Compound	Method	Remark	Ideal work of separation [J m⁻²]
Ni(111) on Ti5Si3(10−10) (Mn5Si3 structure)	ML-r2SCAN+rVV10	this method failed a lab check	4.54
Pb(111) coating on BiOCl(001) (matlockite type)	ML-r2SCAN+rVV10	this method failed a lab check	0.28
K(110) on LiYF4(112) (scheelite structure)	ML-r2SCAN+rVV10	this method failed a lab check	0.25
Au(111) on TiO2-ended SrTiO3(001) (cubic perovskite structure)	ML-r2SCAN+rVV10	this method failed a lab check	0.84
TiAl(101) coating on Ni₂Si(210) (Co2Si type)	ML-r2SCAN+rVV10	this method failed a lab check	3.83
Cu₃Au(111) coating on LaOBr(001) (matlockite type)	ML-r2SCAN+rVV10	this method failed a lab check	0.37
Zr(0001) coating on Mo-terminated MoB₂(0001) (rhombohedral MoB₂ type)	ML-r2SCAN+rVV10	this method failed a lab check	4.67
Pb(001) coating on In₂O₃(0001) (corundum structure)	ML-r2SCAN+rVV10	this method failed a lab check	0.96
RuAl(110) on Ta2C(01−11) (anti-CdI2 structure)	ML-r2SCAN+rVV10	this method failed a lab check	4.21
Au(111) on SrO(110) (rock salt structure)	ML-r2SCAN+rVV10	this method failed a lab check	1.19
Pb(111) coating on BaF₂(110) (fluorite type)	ML-r2SCAN+rVV10	this method failed a lab check	0.27
Nb(110) coating on MgB₂(101̄1) (aluminium diboride type)	ML-r2SCAN+rVV10	this method failed a lab check	3.61
Rh(001) coating on Ga₂O₃(010) (β-gallia structure)	ML-r2SCAN+rVV10	this method failed a lab check	2.36
Re(0001) coating on ZnO(112̄0) (wurtzite type)	ML-r2SCAN+rVV10	this method failed a lab check	1.87
Co(0001) coating on Pt-terminated PtCoO₂(0001) (delafossite type)	ML-r2SCAN+rVV10	this method failed a lab check	5.71
TiN(001) coating on IrO₂(101) (rutile type)	ML-r2SCAN+rVV10	this method failed a lab check	3.00